Estimates for ideal, clean interfaces

crystal & method & remark & interfacial work of separation [J m-2] \\
\hline
tetragonal Hf₅Te₄(110) on top of hexagonal Pt₂Ge(112̄1) & ML-predicted r2SCAN+rVV10 & - & 2.08 \\
cubic La(110) on top of cubic LaRu₂(110) & ML-predicted r2SCAN+rVV10 & - & 3.28 \\
Pm-3m ScRh3(110) on F-43m GaAs(100) & ML-predicted r2SCAN+rVV10 & this method failed a lab check: work of separation & 3.47 \\
cubic Ir₂P(100) on top of cubic NbC(100) & ML-predicted r2SCAN+rVV10 & - & 3.99 \\
cubic ScRh₃(100) on top of tetragonal NbP(001) & ML-predicted r2SCAN+rVV10 & - & 5.03 \\
monoclinic TaSb₂(201̄) on top of cubic CdSe(110) & ML-predicted r2SCAN+rVV10 & this method failed a lab check: work of separation & 0.45 \\
orthorhombic Ga(001) on top of cubic TiRe(100) & ML-predicted r2SCAN+rVV10 & - & 4.33 \\
hexagonal Zr₃Al₃C₅(0001) on top of cubic LaPt₂(111) & ML-predicted r2SCAN+rVV10 & - & 3.35 \\
Pm-3m ZrRu(110) on P4/nmm PbBrF(001) & ML-predicted r2SCAN+rVV10 & this method failed a lab check: work of separation & 1.11 \\
cubic ZrRh₃(100) on top of monoclinic NdS₂(100) & ML-predicted r2SCAN+rVV10 & this method failed a lab check: work of separation & 2.91 \\
cubic YB₆(110) on top of hexagonal VB₂(101̄2) & ML-predicted r2SCAN+rVV10 & - & 3.73 \\
cubic Ir₃Ge₇(110) on top of hexagonal NbB₂(101̄1) & ML-predicted r2SCAN+rVV10 & - & 2.37 \\